Estimated by a model fitted to DFT

At the ML-estimated r²SCAN+rVV10 level, tetragonal Ti5Si4 (101) grown on tetragonal InBi (001) shows a work of separation W_sep of 1.7 J m⁻².
At the ML-estimated r²SCAN+rVV10 level, Ce (001) on rock salt-type TaN (110) (remark: this method has passed no lab check, and failed one on pairs that react) shows a work of separation W_sep of 3.8 J m⁻².